| formula | symmetry | method | remark | result |
|---|---|---|---|---|
| Ag3 B1 | P6$_3$cm | ML-r²SCAN+rVV10 | - | rigidity modulus 35.5 GPa |
| Hf1 Mo1 O21 P5 Pt2 | P2$_1$/m | ML-r²SCAN+U+rVV10 | - | hole eff. mass 8.7 m_e |
| amorphous Al$_{0.5}$Si$_{0.5}$N$_{1.17}$/GaP heterojunction | - | ML-r²SCAN with hybrid band edges | a learned potential made the glass; this method failed a lab check | electron barrier height 1.24 eV |
| Sc3GeN2 | P63/mmc | ML-r²SCAN+rVV10 | - | K$_0$ 156 GPa |